These calculated values have been blurred a little, so none is exact.

Q: What is the approximate r2SCAN+rVV10 with HSE06 band edges valence offset (film less substrate) for InAs(110) deposited on Au2O3(010)? A: 0.3 eV.
Within approximate r2SCAN+rVV10 with HSE06 band edges, the valence offset (film less substrate) for ZnAl2O4(111) deposited on ScAlN2(100) [wurtzite (11-20)] comes to -2.4 eV.
Approximate r2SCAN+rVV10 with HSE06 band edges puts the valence offset (film less substrate) for SrO(100) deposited on Dy2O3(110) (remark: 4f levels left out) at about 0.68 eV.
For hexagonal Si3N4(10-10) deposited on Ge(110), approximate r2SCAN+rVV10 with HSE06 band edges gives the valence offset (film less substrate) as about -3.3 eV.
Approximate r2SCAN+rVV10 with HSE06 band edges predicts the valence offset (film less substrate) for CaCN2(01-12) deposited on CdTe(110) to be -0.31 eV.
For the valence offset (film less substrate) of P41212 SiO2(100) on I-42d CdSnP2(110), approximate r2SCAN+rVV10 with HSE06 band edges yields about -2.8 eV.
